Estimates from a network trained on simulations for possibly hypothetical materials.

Task: estimate the ML-r2SCAN with HSE06 band edges result for a Ti_Al center in β-BaAlF5 (optimal growth conditions for forming the defect) (remark: further charges may be stable).
Answer: formation energy with Fermi level in mid gap 0.17 eV

Q: What does ML-r2SCAN+rVV10 with HSE06 band edges give for Al on Ni's site in Cs2Ni3S4 (P63/mmc) (in the growth that favours it most) (remark: further charges may be stable)?
A: The formation energy with Fermi level in mid gap is 1.87 eV.

Task: estimate the ML model of the study of a defect (r2SCAN+rVV10, against HSE06's band edges, with one trapped carrier's self-interaction removed) result for an In_Sc center in La3Sc5O8I4Br4 (P4mm, #99) (remark: further charges may be stable).
Answer: defect's formation energy in mid-gap, under the growth that favours it 0.34 eV

Q: What does an ML model of the study of a defect (r2SCAN, against HSE06's band edges) give for a P_Si center in Ga2SiS (I-42d, #122) (remark: further charges may be stable)?
A: The defect's formation energy in mid-gap, under the growth that favours it is 0.59 eV.

Q: What does ML-r2SCAN with HSE06 band edges give for Zn on Sb's site in BaNbSbO6 (P-31c) (in the growth that favours it most) (remark: further charges may be stable)?
A: The formation energy with Fermi level in mid gap is 2.93 eV.

Task: estimate the ML-r2SCAN with HSE06 band edges result for a F_O center in Ca5SrO6 (C2/m, #12) (optimal growth conditions for forming the defect) (remark: further charges may be stable).
Answer: formation energy with Fermi level in mid gap -0.95 eV

Q: What does ML-r2SCAN with HSE06 band edges give for Ti on Hf's site in Sr4Hf3TiO12 (P-1) (in the growth that favours it most) (remark: further charges may be stable)?
A: The formation energy with Fermi level in mid gap is 0.30 eV.

Task: estimate the ML-r2SCAN with HSE06 band edges result for an Al_In center in ordered In0.5Al0.5P (P2_1, #4) (optimal growth conditions for forming the defect) (remark: further charges may be stable).
Answer: formation energy with Fermi level in mid gap 0.01 eV

Q: What does ML-r2SCAN with HSE06 band edges give for Ti vacancy in Ca6TiO8 (Fm-3m) (in the growth that favours it most) (remark: further charges may be stable)?
A: The formation energy with Fermi level in mid gap is 4.56 eV.

Task: estimate the ML-r2SCAN+rVV10 with HSE06 band edges result for a V_S center in Cu2Bi2P5RhS13 (P2_1/c, #14) (optimal growth conditions for forming the defect) (remark: further charges may be stable).
Answer: formation energy with Fermi level in mid gap 0.90 eV

Q: What does ML-r2SCAN with HSE06 band edges give for a P_Si center in Si (Fd-3m, #227) (optimal growth conditions for forming the defect) (remark: further charges may be stable)?
A: The formation energy with Fermi level in mid gap is 0.22 eV.

Task: estimate the ML-r2SCAN with HSE06 band edges result for a La_Ba center in BaBi2B4O10 (P2_1/c, #14) (optimal growth conditions for forming the defect) (remark: further charges may be stable).
Answer: formation energy with Fermi level in mid gap 0.19 eV

Q: What does ML-r2SCAN with HSE06 band edges give for O on Sb's site in NbFeSb (F-43m) (in the growth that favours it most) (remark: further charges may be stable)?
A: The formation energy with Fermi level in mid gap is 6.34 eV.

Task: estimate the ML-r2SCAN with HSE06 band edges result for S on Zn's site in ZnAl2S4 (I-4) (in the growth that favours it most) (remark: further charges may be stable).
Answer: formation energy with Fermi level in mid gap 1.82 eV

Q: What does ML-r2SCAN with HSE06 band edges give for a H_i center in RbZn2(HPO4)(PO4) (P-1, #2) (optimal growth conditions for forming the defect) (remark: further charges may be stable)?
A: The formation energy with Fermi level in mid gap is 1.17 eV.

Task: estimate the ML-r2SCAN with HSE06 band edges result for Ce on Bi's site in orthorhombic BiTaO4 (in the growth that favours it most) (remark: further charges may be stable).
Answer: formation energy with Fermi level in mid gap 0.38 eV

Task: estimate the ML-r2SCAN+rVV10 with HSE06 band edges result for a P_Te center in Al2SnTe4 (I4, #79) (optimal growth conditions for forming the defect) (remark: further charges may be stable).
Answer: formation energy with Fermi level in mid gap 0.50 eV

Task: estimate the ML-r2SCAN+rVV10 with HSE06 band edges result for an As_Se center in MoSeS (P6_3mc, #186) (optimal growth conditions for forming the defect) (remark: further charges may be stable).
Answer: formation energy with Fermi level in mid gap 0.29 eV

Q: What does ML-r2SCAN+rVV10 with HSE06 band edges give for a V_Sc center in CdSc2S4 (Cmcm, #63) (optimal growth conditions for forming the defect) (remark: further charges may be stable)?
A: The formation energy with Fermi level in mid gap is 1.77 eV.

Task: estimate the ML-r2SCAN+rVV10 with HSE06 band edges result for a Pd_Sr center in SrTe (Fm-3m, #225) (optimal growth conditions for forming the defect) (remark: further charges may be stable).
Answer: formation energy with Fermi level in mid gap 1.68 eV

Task: estimate the ML-r2SCAN with HSE06 band edges result for an Al_Sr center in RbSrBi (Pnma, #62) (optimal growth conditions for forming the defect) (remark: further charges may be stable).
Answer: formation energy with Fermi level in mid gap 1.13 eV

Q: What does ML-r2SCAN with HSE06 band edges give for a Ga_i center in Ga2S3 (Pbcn, #60) (optimal growth conditions for forming the defect) (remark: further charges may be stable)?
A: The formation energy with Fermi level in mid gap is 1.61 eV.

Q: What does ML-r2SCAN with HSE06 band edges give for a Sn_As center in FeSi4As4 (P1, #1) (optimal growth conditions for forming the defect) (remark: further charges may be stable)?
A: The formation energy with Fermi level in mid gap is 1.49 eV.

Task: estimate the ML model of the study of a defect (r2SCAN, against HSE06's band edges, with one trapped carrier's self-interaction removed) result for a Co_Hf center in Ca2HfO4 (Pbam, #55) (remark: further charges may be stable).
Answer: defect's formation energy in mid-gap, under the growth that favours it 0.56 eV